Machine-learning estimates, not calculations

Calculations on Fm-3m Ag(111) on Pnma Ca2Ge(100) with ML-r2SCAN+rVV10 (remark: this method failed a lab check: work of separation) yield a work of separation (WoS) of 1.11 J m-2.
Calculations on LaS(100) grown on hexagonal BN(0001) with ML-r2SCAN+rVV10 (remark: this method failed a lab check: work of separation) yield a work of separation (WoS) of 0.42 J m-2.
Calculations on I41/amd MoB(001) on P63cm GdInO3(10-10) with ML-r2SCAN+rVV10 (remark: this method failed a lab check: work of separation) yield a work of separation (WoS) of 1.68 J m-2.
With ML-r2SCAN+rVV10, we obtain for Fm-3m ThSe(100) on I4/mcm CuAl2(110) a work of separation (WoS) of 1.82 J m-2.
Calculations on Hf(0001) on PbF2(110) with ML-r2SCAN+rVV10 (remark: this method failed a lab check: a work of adhesion's change between two substrates) yield an interfacial cleavage energy of 2.53 J m-2.
Calculations on Cu3Al(100) grown on Ga3PO7(11-20) with ML-r2SCAN+rVV10 (remark: this method failed a lab check: work of separation) yield a work of separation (WoS) of 2.15 J m-2.
Calculations on I41/amd Sn(101) on P-6m2 WC(11-20) with ML-r2SCAN+rVV10 yield a work of separation (WoS) of 2.59 J m-2.
Calculations on NiB(111) grown on Bi2O2Te(101) with ML-r2SCAN+rVV10 (remark: this method failed a lab check: work of separation) yield a work of separation (WoS) of 0.99 J m-2.
Calculations on Co2Si(101) grown on Cu(100) with ML-r2SCAN+rVV10 yield a work of separation (WoS) of 3.55 J m-2.
With ML-r2SCAN+rVV10, we obtain for TmIn3(111) grown on BaS(100) (remark: this method failed a lab check: work of separation) a work of separation (WoS) of 0.64 J m-2.
Calculations on P6/mmm YbSi2(11-20) on Pm-3m PaIr3(100) with ML-r2SCAN+rVV10 yield a work of separation (WoS) of 4.98 J m-2.
Calculations on Pnnm PtGe2(010) on Fm-3m PaAs(100) with ML-r2SCAN+rVV10 yield a work of separation (WoS) of 1.92 J m-2.
With ML-r2SCAN+rVV10, we obtain for Cmc21 ZrGeTe4(010) on I-42d CdSnP2(110) a work of separation (WoS) of 0.3 J m-2.
Calculations on Au(111) grown on HoMg(100) with ML-r2SCAN+rVV10 yield a work of separation (WoS) of 3.28 J m-2.
With ML-r2SCAN+rVV10, we obtain for Fm-3m InTe(111) on Pnma K2SO4(100) (remark: this method failed a lab check: work of separation) a work of separation (WoS) of 0.2 J m-2.
Calculations on P-6m2 TaN(10-10) on I4/mmm ZrAl3(001) with ML-r2SCAN+rVV10 yield a work of separation (WoS) of 3.02 J m-2.